| Compound | Functional | Remark | Work per unit area to separate the interface into two free surfaces [J m⁻²] |
|---|---|---|---|
| Hf(101̄0) on CuAlS₂(101) | ML-r2SCAN+rVV10 | this method failed a lab check | 2.50 |
| Bi₄Ge₃O₁₂(100) on CaS(100) | ML-r2SCAN+rVV10 | this method failed a lab check | 0.81 |
| CaS(100) on CuScO₂(112̄0) | ML-r2SCAN+rVV10 | this method failed a lab check | 0.98 |
| TiSi₂(010) (Cmcm) on SrAl₄O₇(001) | ML-r2SCAN+rVV10 | this method failed a lab check | 1.70 |
| Pm-3m ScPt(110) on Fm-3m InTe(111) | ML-r2SCAN+rVV10 | this method failed a lab check | 1.67 |
| Pm-3m KMgF3(100) on P42/mnm SnO2(110) | ML-r2SCAN+rVV10 | this method failed a lab check | 1.02 |
| Zr(0001) on Ca₃GeO(121) | ML-r2SCAN+rVV10 | this method failed a lab check | 1.39 |
| GaP(110) on KInTe₂(100) | ML-r2SCAN+rVV10 | this method failed a lab check | 0.31 |
| LiGa(111) on Sr₂GeSe₄(100) | ML-r2SCAN+rVV10 | this method failed a lab check | 0.82 |
| BaS(100) on InGaSb₂(100) [zincblende (110)], fit 2 | ML-r2SCAN+rVV10 | this method failed a lab check | 0.37 |
| Ca₂Al₂O₅(110) on Cr₂AlC(101̄0) | ML-r2SCAN+rVV10 | this method failed a lab check | 1.39 |
| PbBrF(001) on BaZnF₄(110) | ML-r2SCAN+rVV10 | this method failed a lab check | 0.34 |